{"compound": "Au(Sc) alloy at 450 K", "method": "ML-r²SCAN", "intergranular segregation free energy [eV]": -0.18}
{"compound": "Zn in an hcp Co matrix (T = 850 K)", "method": "ML-r²SCAN", "intergranular segregation free energy [eV]": -0.13}